orthorhombic AlMgPd4Si2 (space group Amm2) / ML-DFT (r2SCAN) / bulk modulus 144 GPa
NaCa2Ga2N2F (space group I4/mmm) / ML-DFT (r2SCAN) / bulk modulus 76 GPa
CsMgCrF6 (space group Imma) / ML-r2SCAN+U / bulk modulus 60 GPa
tetragonal Ga2Fe2Au (space group P4/mbm) / ML-DFT-PBEsol / bulk modulus 150 GPa
cubic Ba5Ga (space group F-43m) / ML-DFT (r2SCAN) / bulk modulus 11 GPa
hexagonal GeCrIr6 (space group P-6m2) / ML-DFT (r2SCAN) / bulk modulus 315 GPa
trigonal Sc4Ga5Cu3NiPd6 (space group P3m1) / ML-DFT (r2SCAN) / bulk modulus 132 GPa
Ir3SnSb2 (space group Imm2) / ML-DFT (r2SCAN) / bulk modulus 170 GPa